Machine-learning estimates, not calculations

Task: estimate the ML-r²SCAN+rVV10 result for the tetragonal SrGa$_{4}$(103)/fcc Al(110) interface.
Answer: work of separation 1.3 J/m²

Q: What does ML-r²SCAN+rVV10 give for the cubic Yb(110)/monoclinic Ta$_{2}$O$_{5}$(100) interface (remark: this method failed a lab check: work of separation)?
A: The work of separation is 1.4 J/m².

Task: estimate the ML-r²SCAN+rVV10 result for the hexagonal Nb$_{2}$GaC(0001)/hexagonal GaN(11$\bar{2}$0) interface (remark: this method failed a lab check: work of separation).
Answer: work of separation 3.2 J/m²

Task: estimate the ML-r²SCAN+rVV10 result for the bcc Li(111)/β-Lu$_{2}$Si$_{2}$O$_{7}$(010) interface (remark: this method failed a lab check: work of separation).
Answer: work of separation 1.5 J/m²

Task: estimate the ML-r²SCAN+rVV10 result for the TiSi(110)–CuAu(101) interface (remark: this method has passed no lab check, and failed one on pairs that react).
Answer: work of separation 2.4 J/m²

Task: estimate the ML-r²SCAN+rVV10 result for the hexagonal Hf$_{5}$Ge$_{3}$(10$\bar{1}$1)/rhombohedral Ca$_{2}$AsI(0001) interface (remark: this method failed a lab check: work of separation).
Answer: work of separation 0.5 J/m²

Q: What does ML-r²SCAN+rVV10 give for the cubic SrS(100)/cubic SiC$_{2}$N$_{4}$(100) interface?
A: The work of separation is 0.7 J/m².

Task: estimate the ML-r²SCAN+rVV10 result for the L-Mg$_{2}$NF(101)/antifluorite Li$_{2}$O(111) interface.
Answer: work of separation 1 J/m²

Q: What does ML-r²SCAN+rVV10 give for the rhombohedral RbSmSe$_{2}$(10$\bar{1}$4)/half-Heusler ZrCoBi(110) interface?
A: The work of separation is 1 J/m².

Task: estimate the ML-r²SCAN+rVV10 result for the cubic TmAu(100)/cubic Rb$_{2}$TeCl$_{6}$(100) interface (remark: this method failed a lab check: work of separation).
Answer: work of separation 0.9 J/m²

Q: What does ML-r²SCAN+rVV10 give for the orthorhombic Cu$_{3}$Sn(001)/rhombohedral Ca$_{2}$PI(0001) interface (remark: this method failed a lab check: work of separation)?
A: The work of separation is 0.2 J/m².

Task: estimate the ML-r²SCAN+rVV10 result for the cubic Ca(111)/trigonal CaMg$_{2}$As$_{2}$(10$\bar{1}$1) interface (remark: this method failed a lab check: work of separation).
Answer: work of separation 0.8 J/m²